Within ML-HSE06 hybrid DFT, Y3Cr6Cu2AgO24 in C2/c is found to have a below-gap reflectance of 0.14.

Within ML-r2SCAN meta-GGA, CuPdGa2 in P4/mmm is found to have a −ε′/ε″ (633 nm) of 0.7.

Within ML-r2SCAN meta-GGA, Ba9MgSc2In6 in P4/mmm is found to have an imaginary dielectric function ε2(633 nm) of 14.

Within ML-r2SCAN shifted to the HSE06 gap, CeBeAsN in R-3m is found to have a n(0) of 3.9.

Ga2Te2S in Cc was studied in ML-r2SCAN+rVV10, where its estimated volume deformation potential of the minimum direct band gap equals 0.3 eV.

Within ML-r2SCAN+rVV10 and r2SCAN, ZnInAlTe3Se in P1 is found to have a hole polaron effective mass of 0.4 m0.

Within ML-r2SCAN meta-GGA, Si3AuSnS7 in P63 (at 300 K) is found to have a median mean free path Λ of thermal energy carriers of 17 nm.

Within ML-r2SCAN+rVV10, Im-3m Li(100) on F-43m ScNiBi(100) is found to have a minimum distance across the interface d_min of 2.5 Å.

TiPdPtV in P2/m was studied in ML-r2SCAN meta-GGA, where its C66 equals 110 GPa.

Within ML-r2SCAN meta-GGA, Ca2Sc3SO4 in P-1 is found to have a speed of sound (longitudinal) of 7.5 km s⁻¹.

Within ML-r2SCAN meta-GGA, Pd4GaZr5 in C2/m is found to have an ε″ (interband, 3 eV) of 11.

Within ML-r2SCAN meta-GGA, ScPd4Zn2Ga in R-3m is found to have an ε″ (interband, 0.75 eV) of 31.